ML-r2SCAN+rVV10 gives P63/mmc Ta3AlC2(0001) on P4/mmm CuAu(101) (remark: this method failed a lab check) a work of separation of 4.2 J/m². ML-r2SCAN+rVV10 gives P4/mbm Hf<sub>3</sub>Si<sub>2</sub>(110) on top of Fm-3m Cu(110), coincidence cell 3 (remark: this method failed a lab check) a work of separation of 4.0 J/m². ML-r2SCAN+rVV10 gives Fm-3m PbF<sub>2</sub>(110) on top of R-3 YI<sub>3</sub>(0001) (remark: this method failed a lab check) a work of separation of 0.2 J/m². ML-r2SCAN+rVV10 predicts that P-6m2 WC(10-10) on top of P4<sub>2</sub>/mnm MgF<sub>2</sub>(101) (remark: this method failed a lab check) has a work of separation of 0.5 J/m². ML-r2SCAN+rVV10 gives I-43m Pd<sub>16</sub>S<sub>7</sub>(110) on top of Pnma Ca<sub>3</sub>SiO(001) (remark: this method failed a lab check) a work of separation of 2.6 J/m². ML-r2SCAN+rVV10 gives P2<sub>1</sub>/c As<sub>2</sub>Se<sub>3</sub>(010) on top of P6<sub>3</sub>/mmc WS<sub>2</sub>(0001) (remark: this method failed a lab check) a work of separation of 0.3 J/m². ML-r2SCAN+rVV10 predicts that Cmcm FeAl<sub>6</sub>(001) on top of R-3 ZnTiO<sub>3</sub>(0001) (remark: this method failed a lab check) has a work of separation of 1.8 J/m². ML-r2SCAN+rVV10 predicts that P3<sub>2</sub>21 SiO<sub>2</sub>(10-10) on top of P6<sub>3</sub>cm YInO<sub>3</sub>(10-10) (remark: this method failed a lab check) has a work of separation of 3.1 J/m². ML-r2SCAN+rVV10 gives P-6m2 NbN(10-10) on top of P4<sub>2</sub>/mnm NiF<sub>2</sub>(100) (remark: this method failed a lab check) a work of separation of 1.2 J/m². ML-r2SCAN+rVV10 predicts that F-43m InAs(110) on top of P4<sub>2</sub>/mmc PtS(100) (remark: this method failed a lab check) has a work of separation of 1.3 J/m². ML-r2SCAN+rVV10 gives P6/mmm LaGa2(10-11) on Pnma BaCl2(001) (remark: this method failed a lab check) a work of separation of 0.6 J/m². ML-r2SCAN+rVV10 gives Pm-3m VRh<sub>3</sub>(100) on top of P6<sub>3</sub>mc ZnO(11-20) (remark: this method failed a lab check) a work of separation of 2.9 J/m². ML-r2SCAN+rVV10 predicts that P-6m2 WN(10-10) on Fd-3m ZnCr2O4(100) (remark: this method failed a lab check) has a work of separation of 1.8 J/m². ML-r2SCAN+rVV10 gives P21/m ZrSe3(001) on Fm-3m NiSi2(110) (remark: this method failed a lab check) a work of separation of 0.5 J/m². ML-r2SCAN+rVV10 predicts that Fm-3m Ir(111) on R-3 NiTiO3(0001) (remark: this method failed a lab check) has a work of separation of 1.6 J/m². ML-r2SCAN+rVV10 predicts that P6/mmm LaZn<sub>5</sub>(0001) on top of Cmcm ZrSi(010) (remark: this method failed a lab check) has a work of separation of 2.6 J/m². ML-r2SCAN+rVV10 gives Fm-3m K<sub>2</sub>O(111) on top of I-4 Cu<sub>2</sub>ZnSnS<sub>4</sub>(100) (remark: this method failed a lab check) a work of separation of 0.5 J/m². ML-r2SCAN+rVV10 predicts that I4<sub>1</sub>/amd Sn(101) on top of Fm-3m SrF<sub>2</sub>(111) (remark: this method failed a lab check) has a work of separation of 0.3 J/m². ML-r2SCAN+rVV10 gives Pm-3m YZn(110) on top of Pm-3m LaSn<sub>3</sub>(110) (remark: this method failed a lab check) a work of separation of 2.0 J/m². ML-r2SCAN+rVV10 gives P-6m2 MoC(11-20) on top of R32 Ni<sub>3</sub>Se<sub>2</sub>(01-12) (remark: this method failed a lab check) a work of separation of 2.6 J/m². ML-r2SCAN+rVV10 predicts that Fm-3m TiC(100) on top of Fm-3m Be<sub>2</sub>C(111) (remark: this method failed a lab check) has a work of separation of 1.4 J/m². ML-r2SCAN+rVV10 predicts that R-3c CaCO<sub>3</sub>(10-14) on top of R3m BaTiO<sub>3</sub>(11-20) (remark: this method failed a lab check) has a work of separation of 1.3 J/m². ML-r2SCAN+rVV10 gives Cmcm ScGe<sub>2</sub>(021) on top of P4/nmm BaHBr(001) (remark: this method failed a lab check) a work of separation of 0.3 J/m². ML-r2SCAN+rVV10 predicts that P-4m2 AlGaAs2(100) [zincblende (110)] on Cmcm CrB(010) (remark: this method failed a lab check) has a work of separation of 2.8 J/m².